Neural-network predictions:

[ML-r²SCAN+rVV10] monolayer GeSe on VN(100): energy per unit area to separate the interface into unrelaxed slabs = 0.79 J/m2
[ML-r²SCAN+rVV10] Hf(0001)/single-layer PtSe2: energy per unit area to separate the interface into unrelaxed slabs = 3.02 J/m2
[ML-r²SCAN+rVV10] Ru(0001)/single-layer SnS: energy per unit area to separate the interface into unrelaxed slabs = 2.34 J/m2
[ML-r²SCAN+rVV10] PtTe2/single-layer MoSe2: energy per unit area to separate the interface into unrelaxed slabs = 0.28 J/m2
[ML-r²SCAN+rVV10] monolayer ZrNCl on Re(0001): energy per unit area to separate the interface into unrelaxed slabs = 0.45 J/m2
[ML-r²SCAN+rVV10] TiS2/single-layer MoS2: energy per unit area to separate the interface into unrelaxed slabs = 0.28 J/m2
[ML-r²SCAN+rVV10] Bi(0001)/single-layer SnS: energy per unit area to separate the interface into unrelaxed slabs = 0.38 J/m2
[ML-r²SCAN+rVV10] TaS2/single-layer h-BN: energy per unit area to separate the interface into unrelaxed slabs = 0.28 J/m2
[ML-r²SCAN+rVV10] NbN(100)/single-layer PbI2: energy per unit area to separate the interface into unrelaxed slabs = 1.02 J/m2
[ML-r²SCAN+rVV10] monolayer PtTe2 on HfTe2: energy per unit area to separate the interface into unrelaxed slabs = 0.25 J/m2
[ML-r²SCAN+rVV10] Rh(110)/single-layer PdSe2: energy per unit area to separate the interface into unrelaxed slabs = 3.03 J/m2
[ML-r²SCAN+rVV10] W(100)/single-layer WSi2N4: energy per unit area to separate the interface into unrelaxed slabs = 1.07 J/m2
[ML-r²SCAN+rVV10] ZrSiTe/single-layer SnSe: energy per unit area to separate the interface into unrelaxed slabs = 0.36 J/m2
[ML-r²SCAN+rVV10] VTe2/single-layer MoSSe (Se side down): energy per unit area to separate the interface into unrelaxed slabs = 0.30 J/m2
[ML-r²SCAN+rVV10] TaN(110)/single-layer ZrS2: energy per unit area to separate the interface into unrelaxed slabs = 2.23 J/m2
[ML-r²SCAN+rVV10] V(110)/single-layer SnS2: energy per unit area to separate the interface into unrelaxed slabs = 8.31 J/m2
[ML-r²SCAN+rVV10] Al(100)/single-layer MoSSe (S side down): energy per unit area to separate the interface into unrelaxed slabs = 0.49 J/m2
[ML-r²SCAN+rVV10] IrO2(110)/single-layer MoSi2N4: energy per unit area to separate the interface into unrelaxed slabs = 0.51 J/m2
[ML-r²SCAN+rVV10] Ti3C2Cl2/single-layer WSSe (S side down): energy per unit area to separate the interface into unrelaxed slabs = 0.29 J/m2
[ML-r²SCAN+rVV10] Au(111)/single-layer WSSe (Se side down): energy per unit area to separate the interface into unrelaxed slabs = 0.60 J/m2
[ML-r²SCAN+rVV10] Zn(0001)/single-layer arsenene: energy per unit area to separate the interface into unrelaxed slabs = 0.47 J/m2
[ML-r²SCAN+rVV10] monolayer MoSe2 on NiSi2(111): energy per unit area to separate the interface into unrelaxed slabs = 0.39 J/m2
[ML-r²SCAN+rVV10] Pb(100)/single-layer MoTe2: energy per unit area to separate the interface into unrelaxed slabs = 0.38 J/m2
[ML-r²SCAN+rVV10] Co(10-10)/single-layer ZrS2: energy per unit area to separate the interface into unrelaxed slabs = 1.79 J/m2
[ML-r²SCAN+rVV10] PdTe2/single-layer PtTe2: energy per unit area to separate the interface into unrelaxed slabs = 0.43 J/m2
[ML-r²SCAN+rVV10] Ti(11-20)/single-layer InSe: energy per unit area to separate the interface into unrelaxed slabs = 5.72 J/m2
[ML-r²SCAN+rVV10] As(0001)/single-layer PtTe2: energy per unit area to separate the interface into unrelaxed slabs = 0.30 J/m2
[ML-r²SCAN+rVV10] monolayer SnS on Mg(10-10): energy per unit area to separate the interface into unrelaxed slabs = 0.66 J/m2
[ML-r²SCAN+rVV10] Mo(110)/single-layer PbI2: energy per unit area to separate the interface into unrelaxed slabs = 2.13 J/m2
[ML-r²SCAN+rVV10] Ag(111)/single-layer BiOI: energy per unit area to separate the interface into unrelaxed slabs = 0.47 J/m2
[ML-r²SCAN+rVV10] monolayer GaTe on Sb(01-12): energy per unit area to separate the interface into unrelaxed slabs = 0.29 J/m2
[ML-r²SCAN+rVV10] Re(10-10)/single-layer ZrS3: energy per unit area to separate the interface into unrelaxed slabs = 4.91 J/m2